Machine-learning estimates, not calculations

compound  method  separation work [J/m2]
P-1 HfZrO4(001) [baddeleyite (001)] on C2221 Y3TaO7(010)  ML-estimated r²SCAN+rVV10  1.75